According to ML-r2SCAN, orthorhombic Zr<sub>4</sub>Si<sub>48</sub>SbN<sub>3</sub> (Pmmm) has an energy of formation of -0.11 eV per atom.

According to ML-r²SCAN+rVV10, Cs5LaIn2Bi2As2 (Cm) has a mean lattice thermal conductivity with one isotope of each element at 300 K by the Boltzmann equation in r2SCAN of 0.39 W/(m K).

At the ML-r2SCAN level, one nickel and one gallium atom with their lattice sites swapped in tetragonal NiGa<sub>2</sub>S<sub>4</sub> (I-4) (charge: 0) shows an energy to exchange two nearby atoms of 0.97 eV.

According to ML-r²SCAN+rVV10, KCl(100) [Fm-3m]/Zn<sub>2</sub>V<sub>2</sub>O<sub>7</sub>(110) [C2/m] (remark: this method failed a lab check) has a work of separation of 0.36 J/m².

According to ML-r2SCAN, SmRhSi3 (Fm-3m) has a bulk modulus of 130 GPa.

According to ML-HSE06, Va<sub>Al</sub> in monoclinic Tm<sub>4</sub>Al<sub>2</sub>O<sub>9</sub> (P2<sub>1</sub>/c) (remark: further charges may be stable; 4f levels left out) has a transition level above valence band (+1/0) of 1.79 eV.

According to ML-r²SCAN+U, orthorhombic Sr<sub>4</sub>MnTaO<sub>8</sub> (Cmmm) has a mean electron mass of 1.06 electron masses.

At the ML-r2SCAN level, trigonal Li<sub>8</sub>AlN(0001) (P3m1) shows a surface energy of 0.46 J/m².

According to ML-r²SCAN+rVV10, cubic Lu<sub>4</sub>N<sub>3</sub> (I-43m) has a shear modulus of 95 GPa.

According to ML-r2SCAN, tetragonal Mo<sub>2</sub>IrZn<sub>5</sub> (P4/mmm) has a bulk modulus of 179 GPa.

At the ML-r²SCAN+rVV10 level, AgScO<sub>2</sub>(0001) [R-3m]/AgAlO<sub>2</sub>(11-20) [P6<sub>3</sub>/mmc] (remark: this method failed a lab check) shows a work of separation of 1.40 J/m².

At the ML-r2SCAN level, the (10-10) surface of Ni6CdZnC4 (P63/mmc) shows an adsorption energy of CH3 by r2SCAN of 0.24 eV.

At the ML-HSE06 with spin–orbit coupling level, the MgS<sub>1−x</sub>Se<sub>x</sub> (x = 0.625)/In<sub>x</sub>Al<sub>1−x</sub>As (x = 0.25) interface (substrate: Si(001)) (remark: this method failed a lab check) shows an electron barrier from the first layer into the second of -0.07 eV.

At the ML-r²SCAN+rVV10 with HSE06 band edges level, the Rh(110)/1L SnS junction (remark: this method failed a lab check) shows an electron barrier of 0.74 eV.

According to ML-r²SCAN+rVV10 with HSE06 band edges, F<sub>S</sub> in triclinic AgCrNpS<sub>4</sub> (P-1) (in the growth that favours it most) (remark: further charges may be stable) has a formation energy with Fermi level in mid gap of 0.96 eV.

According to ML-r²SCAN+rVV10 with HSE06 band edges, Pm-3m ScPt(110) on P213 FeSi(100) (remark: this method failed a lab check) has an electron barrier of 0.79 eV.